monoclinic AlCu₃O₆ in #14 by ML-r²SCAN+rVV10 → bulk modulus 181 GPa
monoclinic CuAs₇PS₇Cl in #14 by ML-HSE06 → estimated band gap 2.5 eV
Sr₀.₅Ca₀.₅HfO₃/LaInO₃ heterojunction, strained to LaSc₀.₅In₀.₅O₃ (001) by an ML model of a dielectric-dependent hybrid + spin-orbit coupling (remark: this method failed a lab check) → hole barrier from the first layer into the second -0.6 eV
rhombohedral Cs₆ZnAs₂Se in #166, neutral vacancy on the arsenic sublattice, As-rich by ML-r²SCAN+rVV10 → formation energy 2.6 eV
rhombohedral perovskite-type LaAlO₃(112̄0) with a Ga(010) overlayer by ML-r²SCAN+rVV10 with HSE06 band edges → electron barrier 1.4 eV
TaBO₄(100)/In₂Si₂O₇(010) junction by ML-r²SCAN+rVV10 with HSE06 band edges → valence offset (film less substrate) -0.4 eV
non-crystalline Si–Mg–O (29.6 at.% Si, 5.6 at.% Mg and 64.8 at.% O) by an ML model of a learned potential → density 2.3 g/cm³
Zn0.0625Cd0.9375S/In0.5Al0.375Ga0.125As on GaSb(001) by ML-HSE06 + spin-orbit coupling (remark: this method failed a lab check) → hole barrier from the first layer into the second -1.1 eV
tetragonal In₂AlSb₃ in #119, tantalum at the indium position by ML-r²SCAN+rVV10 with HSE06 band edges (remark: further charges may be stable) → transition level above valence band (+1/0) 0.3 eV
orthorhombic AgSbSiO₅ in #52 by ML-r²SCAN → electronic permittivity 3.4
non-crystalline Ga₂₇.₉Zn₇.₉In₅.₈O₅₈.₄ by ML-r²SCAN (remark: a learned potential made the glass) → static dielectric constant 12
non-crystalline SiSbTeSe (atomic ratio Si:Sb:Te:Se = 14:15:52:19) by ML-r²SCAN+D3 (remark: a learned potential made the glass) → formation energy -0.1 eV/atom
triclinic Nb₂Se₃ (101) in #2 by ML-r²SCAN → work function 4.8 eV
orthorhombic Hf₂Mg₂FeSi₅Rh₃ in #74 by ML-r²SCAN → bulk modulus 160 GPa
triclinic Zn₉Cd₄Se₁₁O₂ in #2, oxygen on the zinc site by ML-DD-RSH-CAM (remark: further charges may be stable) → transition level above valence band (0/-1) 1.8 eV
tetragonal Ag₂SrSnTe₄ (310) in #121 by ML-r²SCAN+rVV10 → surface energy 0.4 J/m2